A fitted model's guesses for known or invented materials (not simulated directly):

With ML-r2SCAN, we obtain for amorphous Ti89Te11 oxide (remark: a learned potential made the glass) a static dielectric constant of 30.3.
Calculations on amorphous In19.4Ge13.2Zr4O63.4 with ML-r2SCAN (remark: a learned potential made the glass) yield a static dielectric constant of 13.9.
Calculations on amorphous aluminum-tellurium-sulfur (27 at.% Al, 37 at.% Te and 36 at.% S) with ML-r2SCAN (remark: a learned potential made the glass) yield a static dielectric constant of 15.2.
With ML-r2SCAN, we obtain for amorphous In17.4Ge11.2Si7.6O63.8 (remark: a learned potential made the glass) a static dielectric constant of 10.5.
With ML-r2SCAN, we obtain for amorphous Si13.3W9.5Al8.9O68.4 (remark: a learned potential made the glass) a static dielectric constant of 5.71.
Calculations on amorphous Ta63Se37 oxide with ML-r2SCAN (remark: a learned potential made the glass) yield a static dielectric constant of 16.4.
Calculations on amorphous La23.9Hf9.3Zr4.1O62.7 with ML-r2SCAN (remark: a learned potential made the glass) yield a static dielectric constant of 24.3.
With ML-r2SCAN, we obtain for amorphous Sn58Si36W6 oxide (remark: a learned potential made the glass) a static dielectric constant of 9.7.
Calculations on amorphous Si15.3Hf10.5La9.1O65.2 with ML-r2SCAN (remark: a learned potential made the glass) yield a static dielectric constant of 12.6.
With ML-r2SCAN, we obtain for amorphous Si65Co24P11 oxide (remark: a learned potential made the glass) a static dielectric constant of 4.87.
Calculations on amorphous Bi25.3Ba18.3O56.3 with ML-r2SCAN (remark: a learned potential made the glass) yield a static dielectric constant of 16.8.
Calculations on amorphous La55Lu23Hf22 oxide with ML-r2SCAN (remark: a learned potential made the glass) yield a static dielectric constant of 22.0.
With ML-r2SCAN, we obtain for amorphous La22.6Zr9.6Hf4.8O62.9 (remark: a learned potential made the glass) a static dielectric constant of 24.9.
Calculations on amorphous Te29.3Pb6O64.7 with ML-r2SCAN (remark: a learned potential made the glass) yield a static dielectric constant of 23.8.
With ML-r2SCAN, we obtain for amorphous Al43Mg34Si16B7 oxide (remark: a learned potential made the glass) a static dielectric constant of 7.7.
With ML-r2SCAN, we obtain for amorphous Al15.7Zr11.8Ca8.7Lu3.1O60.6 (remark: a learned potential made the glass) a static dielectric constant of 14.1.
With ML-r2SCAN, we obtain for amorphous germanium-phosphorus-selenium (21 at.% Ge, 8 at.% P and 71 at.% Se) (remark: a learned potential made the glass) a static dielectric constant of 8.2.
Calculations on amorphous Al36.5La6.9O39.6N17 with ML-r2SCAN (remark: a learned potential made the glass) yield a static dielectric constant of 12.3.
Calculations on amorphous Hf23.4Si11.5O55.3N9.8 with ML-r2SCAN (remark: a learned potential made the glass) yield a static dielectric constant of 14.2.
Calculations on amorphous Se91K9 oxide with ML-r2SCAN (remark: a learned potential made the glass) yield a static dielectric constant of 9.8.
Calculations on amorphous Hf55Si30Ta15 oxide with ML-r2SCAN (remark: a learned potential made the glass) yield a static dielectric constant of 12.4.
Calculations on amorphous Si23.5La9.9B3.3O56.3N7 with ML-r2SCAN (remark: a learned potential made the glass) yield a static dielectric constant of 9.6.
Calculations on amorphous Bi30Sr29Ti23Si18 oxide with ML-r2SCAN (remark: a learned potential made the glass) yield a static dielectric constant of 16.1.
With ML-r2SCAN, we obtain for amorphous silver-germanium-silicon-selenium (17 at.% Ag, 32 at.% Ge, 35 at.% Si and 16 at.% Se) (remark: a learned potential made the glass) a static dielectric constant of 22.6.
With ML-r2SCAN, we obtain for amorphous Ge24As76 (remark: a learned potential made the glass) a static dielectric constant of 16.5.
Calculations on amorphous germanium-arsenic-tellurium-selenium (36 at.% Ge, 8 at.% As, 4 at.% Te and 52 at.% Se) with ML-r2SCAN (remark: a learned potential made the glass) yield a static dielectric constant of 12.9.
Calculations on amorphous Zr22.3Nb11.9La1.8O38.4N25.6 with ML-r2SCAN (remark: a learned potential made the glass) yield a static dielectric constant of 29.3.
With ML-r2SCAN, we obtain for amorphous In17Si9.3Sn5.6Ga5.2O63 (remark: a learned potential made the glass) a static dielectric constant of 11.8.
Calculations on amorphous germanium-silicon-arsenic-antimony (36 at.% Ge, 48 at.% Si, 6 at.% As and 10 at.% Sb) with ML-r2SCAN (remark: a learned potential made the glass) yield a static dielectric constant of 18.6.
Calculations on amorphous Bi44Al30Ni26 oxynitride with 47% N with ML-r2SCAN (remark: a learned potential made the glass) yield a static dielectric constant of 20.0.
With ML-r2SCAN, we obtain for amorphous Te30.2Y3.7O66 (remark: a learned potential made the glass) a static dielectric constant of 21.2.
With ML-r2SCAN, we obtain for amorphous IGZO (Zn:Ga:In = 41:35:24) (remark: a learned potential made the glass) a static dielectric constant of 13.3.